## amorphous Al2O3/Y2O3/P2O5-doped SiO2 (5.8 mol% Al2O3, 5.8 mol% Y2O3 and 5.3 mol% P2O5)
ML-r²SCAN results
remark: a learned potential made the glass
static dielectric constant: 5.04

## amorphous hafnium silicon zirconium oxynitride (Hf0.6Si0.28Zr0.12O0.8N0.8)
ML-r²SCAN results
remark: a learned potential made the glass
static dielectric constant: 19.6

## amorphous magnesium aluminum oxynitride (Mg0.51Al0.49O0.584N0.441)
ML-r²SCAN results
remark: a learned potential made the glass
static dielectric constant: 10.1

## amorphous Sb42As34Si24
ML-r²SCAN results
remark: a learned potential made the glass
static dielectric constant: 23.7

## amorphous silicon aluminum oxynitride (Si0.9Al0.1O0.935N0.677)
ML-r²SCAN results
remark: a learned potential made the glass
static dielectric constant: 6.15

## a-Zn0.63Sn0.22B0.15O1.29
ML-r²SCAN results
remark: a learned potential made the glass
static dielectric constant: 12.6

## a-Se0.38Ta0.23W0.23As0.16
ML-r²SCAN results
remark: a learned potential made the glass
static dielectric constant: 16.9

## a-Hf0.5P0.31Al0.19O2.06
ML-r²SCAN results
remark: a learned potential made the glass
static dielectric constant: 10.2

## amorphous Se85Ge15 oxide
ML-r²SCAN results
remark: a learned potential made the glass
static dielectric constant: 9.0

## a-Se0.47Sb0.39S0.14
ML-r²SCAN results
remark: a learned potential made the glass
static dielectric constant: 27.4

## a-Se0.67Ge0.19In0.14
ML-r²SCAN results
remark: a learned potential made the glass
static dielectric constant: 11.6

## amorphous aluminum silicon yttrium oxynitride (Al0.53Si0.28Y0.19O1.52N0.08)
ML-r²SCAN results
remark: a learned potential made the glass
static dielectric constant: 9.0

## a-C0.48Nb0.25H0.24O0.03 (2.075 g/cm3)
ML-r²SCAN results
remark: a learned potential made the glass
static dielectric constant: 14.4

## amorphous Si95Sc5 oxide
ML-r²SCAN results
remark: a learned potential made the glass
static dielectric constant: 4.04

## amorphous Pb68Ta32 oxide
ML-r²SCAN results
remark: a learned potential made the glass
static dielectric constant: 22.2

## amorphous silicon bismuth oxynitride (Si0.78Bi0.22O1.351N0.359)
ML-r²SCAN results
remark: a learned potential made the glass
static dielectric constant: 7.8

## amorphous Se35S65
ML-r²SCAN results
remark: a learned potential made the glass
static dielectric constant: 5.62

## a-Se0.41Ge0.34Te0.19Sb0.06
ML-r²SCAN results
remark: a learned potential made the glass
static dielectric constant: 17.4

## amorphous boron silicon oxynitride (B0.53Si0.47O1.464N0.181)
ML-r²SCAN results
remark: a learned potential made the glass
static dielectric constant: 3.83

## amorphous Ta58Zr19Ti15Bi8 oxide
ML-r²SCAN results
remark: a learned potential made the glass
static dielectric constant: 21.6

## amorphous Si71N29 oxynitride with 75% N
ML-r²SCAN results
remark: a learned potential made the glass
static dielectric constant: 9.3

## a-Hf0.49Sc0.36La0.15O1.75
ML-r²SCAN results
remark: a learned potential made the glass
static dielectric constant: 20.8

## amorphous In53Zn32Al15 oxide
ML-r²SCAN results
remark: a learned potential made the glass
static dielectric constant: 14.1

## a-Hf0.5Ta0.45Zr0.05O2.23
ML-r²SCAN results
remark: a learned potential made the glass
static dielectric constant: 18.9

## amorphous Ag77P18La5 oxide
ML-r²SCAN results
remark: a learned potential made the glass
static dielectric constant: 15.0

## amorphous Hf51Zr26Ta20Si3 oxide
ML-r²SCAN results
remark: a learned potential made the glass
static dielectric constant: 19.7

## a-Se0.67La0.33
ML-r²SCAN results
remark: a learned potential made the glass
static dielectric constant: 23.5

## amorphous Hf48Ti42Nb10 oxide
ML-r²SCAN results
remark: a learned potential made the glass
static dielectric constant: 23.3

## amorphous zirconium hafnium oxynitride (Zr0.76Hf0.24O1.556N0.296)
ML-r²SCAN results
remark: a learned potential made the glass
static dielectric constant: 25.1

## amorphous In2O3/La2O3-doped ZnO (15.1 mol% In2O3 and 5.4 mol% La2O3)
ML-r²SCAN results
remark: a learned potential made the glass
static dielectric constant: 15.0

## a-Si0.49B0.42Ti0.09O1.79
ML-r²SCAN results
remark: a learned potential made the glass
static dielectric constant: 4.15

## a-Se0.82Hf0.18
ML-r²SCAN results
remark: a learned potential made the glass
static dielectric constant: 12.5